formula & theory & remark & Φ$_{Bp}$ [eV] \\
\hline
CuAl on diamond(100) & ML-r2SCAN with HSE06 band edges & this method failed a lab check & 0.74 \\
V$_3$Ir on GaN(000-1) & ML-r2SCAN with HSE06 band edges & this method failed a lab check & 2.30 \\